Estimates, from a fitted model

# ML-estimated band gap E_g [eV]; ML-estimated thermal conductivity [W m⁻¹ K⁻¹]; ML-estimated θ_D [K]; ML-estimated enthalpy of formation from the elements [eV atom⁻¹]; ML-estimated hardness [GPa]
Ga1.8P0.2Se0.06 = 1.0 12.0 268 -0.15 3.29
Ca₀.₁₆Sr₁.₈₄ZnWO₆ = 3.6 2.43 370 -2.7 7.7
Rb₂MgSn₃S₈ (rubidium magnesium tin sulfide) = 2.4 0.91 205 -0.9 1.46
BaK₂Si₀.₁₆Sn₀.₈₄Se₄ = 2.5 0.76 171 -1.4 1.22
HgGeBiSe₄ = 1.1 0.490 162 -0.32 1.15
Sn2SbO2Br3 = 2.3 0.91 163 -1.1 1.20
Rb2NaInBr6 = 3.4 0.59 149 -1.6 0.64
CsYS2 (R-3m) = 3.9 2.27 267 -2.2 2.14
LaRb₃S₃ (lanthanum rubidium sulfide) = 3.3 0.94 191 -1.8 0.94
In₀.₄Y₀.₆As (indium yttrium arsenide) = 0.75 4.75 276 -1.1 4.71
CaYbLiS₃ (calcium ytterbium lithium sulfide) = 2.8 2.37 322 -2.2 2.83
BaCdGeS₄ = 3.3 1.09 227 -1.2 2.21
LaBa2InTe5 = 1.4 0.56 168 -1.5 1.74
Tl₂Se₈Pt = 1.1 0.77 163 -0.21 1.00
RbScCdS₃ (rubidium scandium cadmium sulfide) (Cmcm, no. 63) = 2.7 1.43 244 -1.6 1.93
Mg₀.₉₆Hg₀.₀₄Er₂Se₄ (magnesium mercury erbium selenide) = 2.4 2.12 214 -1.9 2.65
LiSrGaF₆ (lithium strontium gallium fluoride) = 9.5 2.59 369 -3.5 2.45
Eu₃Te(ClO₂)₃ = 2.6 2.46 285 -2.7 4.57
P₀.₉₅Ge₀.₀₅ = 1.2 6.6 339 -0.03 4.14
Ge2Hg6O7 = 2.2 1.36 187 -1.0 2.28
AlZnNO = 4.0 12.6 606 -1.8 10.6
KPrCdSe₃ (potassium praseodymium cadmium selenide) = 2.4 1.06 184 -1.5 1.33
Lu0.49Er0.51VO4 = 3.6 6.4 410 -3.2 7.1
Sr3Dy2P4S16 = 3.1 0.99 263 -1.3 2.46
CdTeO₂.₈₅S₀.₁₅ = 3.7 1.16 244 -1.3 2.96
Ag₆PSe₅Br = 1.5 0.225 147 -0.22 0.93
KLuH₄ (potassium lutetium hydride) = 4.0 3.66 303 -0.49 2.00
CdPO₃ = 4.7 3.04 339 -2.1 5.1
Tm₃Hg₂I₁₃ (thulium mercury iodide) = 2.6 0.451 102 -1.1 0.76
K₆Ta₁.₉Nb₂.₁S₂₂ (potassium tantalum niobium sulfide) = 1.9 0.98 206 -1.0 1.35
Sc₅CuTe₈ (scandium copper telluride) = 0.46 1.50 221 -1.3 2.32
Sr₂EuTaO₆ (strontium europium tantalum oxide) = 3.6 2.79 386 -3.4 8.1